ML-r2SCAN+rVV10 predicts that TiO2-ended cubic perovskite-type BaTiO3(001) covered by Ti(0001) (remark: this method failed a lab check) has a work of separation of 3.54 J/m². ML-DFT (r2SCAN) predicts that CaLa2CoSi6Ni2 [Cmm2, #35] has a formation energy of -0.70 eV/atom. ML-r2SCAN on a learned potential's paths gives strontium vacancy migration in BiSr2O2(PO4) [Pnma, #62] (ion charge: 2, path: the easiest) a migration barrier of 1.60 eV. ML-r2SCAN+rVV10 gives the KYCdO3(101) surface [Pmn21, #31] a surface energy of 0.87 J/m2. ML-DFT (r2SCAN) predicts that K3Be2PaO6 [Cm] has a hole mass of 3.5 m_e. an ML model of the study of adsorption in HSE06 (starting from r2SCAN's structures) gives the (20-21) surface of MgNi6As4 [P-6m2] an adsorption energy of NH3 by HSE06 of -0.99 eV. ML-r2SCAN+rVV10 gives Y6As2PTe3 [C2/m, #12] a plasma frequency of 3.37 eV. ML-hybrid DFT (HSE06) predicts that C5H6N4 [P-1, #2] has a predicted band gap of 4.15 eV. ML-r2SCAN with HSE06's shift predicts that amorphous IGTO (Sn:In:Ga = 75:15:10) (remark: a learned potential made the glass; this method failed a lab check) has a predicted Tauc gap of 2.21 eV. ML-r2SCAN with HSE06 band edges predicts that a hydrogen interstitial defect (H_i) in Ga3Ge2Te2Ru2Au2 [Pbcn, #60] (in the growth environment that most promotes this defect) (remark: further charges may be stable) has a formation energy with Fermi level in mid gap of 1.20 eV. ML-hybrid DFT (HSE06) predicts that K5TmP2N2O13 [C2/c, #15] has an electronic permittivity of 2.39. ML-r2SCAN+rVV10 predicts that the Ca3Zn22Cd11Ni3(10-17) surface [R-3c, #167] has a surface energy of 1.11 J/m2. ML-DFT (r2SCAN) predicts that Co-Fe-Zr-Nb glass (31 at.% Fe, 14 at.% Zr and 11 at.% Nb, balance Co) (remark: a learned potential made the glass; the modulus is about 15% above a fully relaxed glass's) has a Young's modulus of 133 GPa. ML-DFT (r2SCAN) predicts that PdCu2Sn4 [R-3m, #166] has a bulk modulus of 88 GPa. ML-r2SCAN+rVV10 gives rock salt-type HfC(110) covered by Cu(001) (remark: this method failed a lab check) a work of separation of 3.65 J/m². ML-DFT (r2SCAN) predicts that the (111) surface of YScPd2 [Fm-3m] has a surface energy of 1.31 J/m2.